KLa3TeSe2 [P4/nmm] by ML-r²SCAN → shear modulus 20.6 GPa
Mg3HgO [Pm-3m] by ML-r²SCAN → shear modulus 44.4 GPa
CaNi2GeIr [P63/mmc] by ML-r²SCAN → shear modulus 48.5 GPa
Na3VCd5Se2S8 [P-4] by ML-r²SCAN+rVV10 → shear modulus 8.7 GPa